Properties predicted by machine learning for possibly hypothetical materials (not simulated directly):

When Cd1 Cu2 O3 Si1 Te1 [No. 8] is calculated with ML-r2SCAN+rVV10, the bulk modulus is 83 GPa.
When Fe1 Rh2(021) [No. 65] is calculated with ML-r2SCAN, the work function is 4.5 eV.
When fluorite calcium fluoride (111) on tetragonal terbium oxytelluride (102), lattice match 2 is calculated with ML-r2SCAN+rVV10 (remark: this method failed a lab check), the work of separation is 0.8 J/m².
When amorphous SiO<sub>2</sub>–B<sub>2</sub>O<sub>3</sub>–CaO (65.4 mol% SiO<sub>2</sub>, 28.2 mol% B<sub>2</sub>O<sub>3</sub>, 6.4 mol% CaO) is calculated with ML-r2SCAN (remark: a learned potential made the glass), the static dielectric constant is 4.1.
When Ag2HgSBr2 [Immm] is calculated with ML-r2SCAN and r2SCAN+rVV10, the static permittivity is 11.
When the a-SiO<sub>2</sub>/a-HfO<sub>2</sub> heterostructure with a ternary oxide interlayer of 75 cation% Sc and 25 cation% Ge is calculated with ML-r2SCAN (remark: a learned potential made the glass; this method failed a lab check; the HfO2 is largely crystalline), the threshold shift is -0.12 V.
We ran ML-r2SCAN+rVV10 on As3 Sb2 Te1(010) [No. 71] and found that its surface energy is 0.3 J/m2.
We ran ML-r2SCAN on O5 Sc2 Sr2 [No. 51] and found that its mean lattice thermal conductivity with one isotope of each element at 300 K by the Boltzmann equation in r2SCAN is 4 W/(m K).
When BaMgGe [Pnma] is calculated with ML-HSE06, the estimated band gap is 0.2 eV.
We ran ML-r2SCAN+rVV10 on Ga1 Li1 Mg2 Se4 [No. 121] (temperature: 300) and found that its mean lattice thermal conductivity with one isotope of each element at 300 K by the Boltzmann equation in r2SCAN is 11 W/(m K).
When ordered YGa<sub>1.5</sub>Al<sub>1.5</sub>La<sub>4</sub>O<sub>12</sub> [No. 1] is calculated with ML-r2SCAN, the hole mass is 2.9 m_e.
When amorphous Ge59As17Te24 is calculated with ML-r2SCAN+rVV10 (remark: a learned potential made the glass), the density is 5.3 g/cm³.
When Co1 Hf2 N2 [No. 139] is calculated with ML-HSE06, the estimated band gap is 0.0 eV.
When Co3 Ga2 In2(0001) [No. 166] is calculated with an ML model of the study of adsorption in HSE06+D4 (starting from r2SCAN+rVV10's structures), the adsorption energy of HCOO by HSE06+D4 is -1.4 eV.
We ran ML-r2SCAN+rVV10 with HSE06 band edges on Li on Cd's site in CdZn3Se4 [P-4m2] (remark: further charges may be stable) and found that its transition level above valence band (0/-1) is 0.1 eV.
We ran ML-r2SCAN+rVV10 on amorphous SiO<sub>2</sub>–B<sub>2</sub>O<sub>3</sub>–P<sub>2</sub>O<sub>5</sub> (68.4 mol% SiO<sub>2</sub>, 27.6 mol% B<sub>2</sub>O<sub>3</sub>, 3.9 mol% P<sub>2</sub>O<sub>5</sub>) (remark: a learned potential made the glass) and found that its Young's modulus is 43 GPa.